# Neural-network predictions (not simulated directly)

[ML-r2SCAN meta-GGA] monoclinic KNdP₄O₁₂ (potassium neodymium tetraphosphate) in C2/c, No. 15: static relative permittivity = 7
[ML-HSE06 hybrid DFT] monoclinic CoHfCl₆ in C2/c, No. 15: estimated band gap Eg = 4.1 eV
[ML-r2SCAN+rVV10] LiI (100) (Fm3̄m) on top of Bi₄Si₃O₁₂ (110) (I4̄3d) (remark: this method failed a lab check): work of separation = 0.6 J m⁻²
[ML-r2SCAN meta-GGA] La6Cu2Ag in Immm: estimated band gap Eg = 0.0 eV
[ML-r2SCAN+rVV10] monoclinic YIn₄Br₇ in C2/m, No. 12: valence-band hole effective mass = 1.1 m₀
[ML-r2SCAN+rVV10] a-In–Ga–Zn–Sn–O (29.5 at.% In, 4.8 at.% Ga, 4 at.% Zn, 2 at.% Sn and 59.6 at.% O) (remark: a learned potential made the glass): density (d) = 6.6 g/cm^3
[ML-r2SCAN meta-GGA] monoclinic Mg₆CBrN₅ in C2/c, No. 15: r2SCAN-BTE orientationally averaged lattice thermal conductivity at 300 K in the isotopically pure limit = 4 W m-1 K-1
[ML-r2SCAN+rVV10] amorphous Ga19Ge14Se67 (remark: a learned potential made the glass): density (d) = 4.4 g/cm^3